Output of a DFT surrogate for materials that may not exist

[ML-DFT (r2SCAN)] AlCuPdNi (#119): P-wave velocity VP = 5.63 km/s